A fitted model's guesses for materials that may not exist (not simulated directly).

When rhombohedral SrLaPSe in R3m is calculated with ML-r2SCAN and r2SCAN+rVV10, the ε(0) is 17.9. When H15C6SN17 in R3 is calculated with ML-DFT-r2SCAN, the ε(0) is 4.21. We ran ML-DFT-r2SCAN on La3Y3Si2N6O4 in Fmm2 and found that its ε(0) is 33.4. We ran ML-PBE0 on monoclinic K2CaP2O6 in C2/m and found that its ε(0) is 7.7. When trigonal Ba6TiRu2O12Cl2 in P-3m1 is calculated with ML-r2SCAN and HSE06, the ε(0) is 18.4. When monoclinic Ra2Sr14As7PH8 in Cm is calculated with ML-r2SCANh, the ε(0) is 16.1. We ran ML-r2SCAN+rVV10 on tetragonal SrCdF4 in P4/mmm and found that its ε(0) is 7.6. When trigonal Lu2MgAu2O5 in P3m1 is calculated with ML-HSEsol, the ε(0) is 10.5. When monoclinic Sr6HfBeSi4O17 in C2 is calculated with ML-DFT-r2SCAN, the ε(0) is 11.8. We ran ML-DFT-r2SCAN on Ag3Bi3SnSe8 in R-3m and found that its ε(0) is 69. When Ba3InAlSe6 in R-3c is calculated with ML-DFT-r2SCAN, the ε(0) is 15.1. We ran ML-DFT-r2SCAN on orthorhombic YNbRh2Sb2 in Pmn21 and found that its ε(0) is 23.7. When hexagonal BaGeTeO6 in P-6c2 is calculated with ML-DFT-r2SCAN, the ε(0) is 9.1. We ran ML-DFT-r2SCAN on orthorhombic AgAlO2 and found that its ε(0) is 9.0. We ran ML-r2SCANh on orthorhombic KAl5Si2O12 in Pbam and found that its ε(0) is 7.9. We ran ML-DFT-r2SCAN on monoclinic NaCu3Sn2O6 in C2/c and found that its ε(0) is 8.4. When orthorhombic CaZnSnAs2 in Cmc21 is calculated with ML-r2SCAN and r2SCAN+rVV10, the ε(0) is 24.3. When triclinic Pt2V3O8 in P1 is calculated with ML-r2SCAN+U and HSE06, the ε(0) is 19.3. When SrH7C4S3N3 in P42/nmc is calculated with ML-DFT-r2SCAN, the ε(0) is 5.82. When orthorhombic Mg3CdSi2As8 in Pccm is calculated with ML-r2SCANh, the ε(0) is 12.1. We ran ML-HSEsol on AlIn9Ga2N12 in C2/c and found that its ε(0) is 12.9. When rhombohedral BiInSe2S in R3m is calculated with ML-r2SCAN and r2SCAN+rVV10, the ε(0) is 36.0. We ran ML-r2SCANh on hexagonal LiCa2Zn2P3 in P63/mmc and found that its ε(0) is 15.8. We ran ML-r2SCAN+U, with HSE06's ε∞ on orthorhombic AlVO4 in Cmcm and found that its ε(0) is 8.5.